Ag2InLaO4 (space group C2) by ML-DFT (r2SCAN) -> volumetric mass density 6.71 g/cm³